Machine-learning estimates, not calculations

GaP(100) [F-43m] deposited on LiCoO2(10-14) [R-3m] by ML-predicted r2SCAN+rVV10 => work of separation (WoS) 1.16 J m⁻²
BN(111)B [F-43m] deposited on NdAlO3(0001) [R-3c] by ML-predicted r2SCAN+rVV10 => work of separation (WoS) 2.68 J m⁻²
Pm-3m MgAu(110) on R-3m Bi(0001) by ML-predicted r2SCAN+rVV10 => work of separation (WoS) 0.78 J m⁻²
Zr5Si3(10-10) [P63/mcm] deposited on Ir(100) [Fm-3m] by ML-predicted r2SCAN+rVV10 => work of separation (WoS) 6.15 J m⁻²
HoTl(100) [Pm-3m] deposited on LaMg(100) [Pm-3m] by ML-predicted r2SCAN+rVV10 => work of separation (WoS) 2.04 J m⁻²
W2B(001) [I4/mcm] deposited on Mg2Si(111) [Fm-3m] by ML-predicted r2SCAN+rVV10 (remark: this method failed a lab check: work of separation) => work of separation (WoS) 2.48 J m⁻²
P63/mmc PtSn(10-10) on Fm-3m Co2MnGa(110) by ML-predicted r2SCAN+rVV10 => work of separation (WoS) 2.68 J m⁻²
MoO2(100) [P42/mnm] deposited on TiO2(101) [I41/amd] by ML-predicted r2SCAN+rVV10 (remark: this method failed a lab check: work of separation) => work of separation (WoS) 1.33 J m⁻²
MgPd(100) [Pm-3m] deposited on KHoS2(10-11) [R-3m] by ML-predicted r2SCAN+rVV10 (remark: this method failed a lab check: work of separation) => work of separation (WoS) 0.95 J m⁻²
AlGaAs2(001) [P-4m2] [zincblende (100)] deposited on ZnCr2O4(100) [Fd-3m] by ML-predicted r2SCAN+rVV10 => work of separation (WoS) 1.74 J m⁻²
LaPd3(110) [Pm-3m] deposited on KLaS2(10-14) [R-3m] by ML-predicted r2SCAN+rVV10 (remark: this method failed a lab check: work of separation) => work of separation (WoS) 1.38 J m⁻²
MoN(10-10) [P63mc] deposited on MgI2(01-11) [P-3m1] by ML-predicted r2SCAN+rVV10 (remark: this method failed a lab check: work of separation) => work of separation (WoS) 0.75 J m⁻²
HgIn(10-14) [R-3m] deposited on MnPd(101) [P4/mmm] by ML-predicted r2SCAN+rVV10 => work of separation (WoS) 2.23 J m⁻²
PdGe(011) [Pnma] deposited on Ti2O(10-10) [P-3m1] by ML-predicted r2SCAN+rVV10 => work of separation (WoS) 3.42 J m⁻²
TiAl-terminated Ti3AlC(001) with a Cu3Au(111) overlayer by ML-predicted r2SCAN+rVV10 (remark: this method has passed no lab check, and failed one on pairs that react) => interfacial cleavage energy 2.98 J m⁻²
Ti2InN(0001) [P63/mmc] deposited on WN(0001) [P-6m2] by ML-predicted r2SCAN+rVV10 => work of separation (WoS) 6.46 J m⁻²
MnIr(110) [P4/mmm] deposited on LaZn(100) [Pm-3m] by ML-predicted r2SCAN+rVV10 => work of separation (WoS) 3.69 J m⁻²
ThIr5(10-10) [P6/mmm] deposited on Cr2AlC(0001) [P63/mmc] by ML-predicted r2SCAN+rVV10 => work of separation (WoS) 5.07 J m⁻²
Ba2ZnSb2(010) [Ibam] deposited on Ag2O(110) [Pn-3m] by ML-predicted r2SCAN+rVV10 => work of separation (WoS) 1.7 J m⁻²
VSi-terminated V3Si(001) with a CuPd(110) overlayer by ML-predicted r2SCAN+rVV10 (remark: this method has passed no lab check, and failed one on pairs that react) => interfacial cleavage energy 4.25 J m⁻²
CuGaS2(110) [I-42d] deposited on Mg2Si(110) [Fm-3m] by ML-predicted r2SCAN+rVV10 => work of separation (WoS) 1.04 J m⁻²
B6As(10-11) [R-3m] deposited on ZrS3(001) [P21/m] by ML-predicted r2SCAN+rVV10 => work of separation (WoS) 1.36 J m⁻²
CaO(100) [Fm-3m] deposited on PdF4(100) [Fdd2] by ML-predicted r2SCAN+rVV10 => work of separation (WoS) 1.92 J m⁻²
PdCu3(110) [Pm-3m] deposited on HfO2(210) [Pca21] by ML-predicted r2SCAN+rVV10 (remark: this method failed a lab check: work of separation) => work of separation (WoS) 1.48 J m⁻²
InBi(001) [P4/nmm] deposited on NaI(100) [Fm-3m] by ML-predicted r2SCAN+rVV10 (remark: this method failed a lab check: work of separation) => work of separation (WoS) 0.19 J m⁻²
P63/mmc BN(0001) on P-3c1 Mg4Ta2O9(0001) by ML-predicted r2SCAN+rVV10 => work of separation (WoS) 0.53 J m⁻²
Co2MnSi(110) [Fm-3m] deposited on Pd3Te2(010) [Cmcm] by ML-predicted r2SCAN+rVV10 => work of separation (WoS) 2.44 J m⁻²
Cu3Au(111) on TiB(101) (FeB structure) by ML-predicted r2SCAN+rVV10 (remark: this method has passed no lab check, and failed one on pairs that react) => interfacial cleavage energy 3.01 J m⁻²
R-3m KNdS2(10-14) on F-43m AlSb(100) by ML-predicted r2SCAN+rVV10 => work of separation (WoS) 0.8 J m⁻²
F-43m AlAs(110) on P42/mnm SnO2(110) by ML-predicted r2SCAN+rVV10 => work of separation (WoS) 1.62 J m⁻²
P63mc CuI(0001)B on F-43m InP(111)A by ML-predicted r2SCAN+rVV10 => work of separation (WoS) 1.16 J m⁻²
P42/nmc HfO2(001) on Cmc21 Rb2Se3(010) by ML-predicted r2SCAN+rVV10 => work of separation (WoS) 0.49 J m⁻²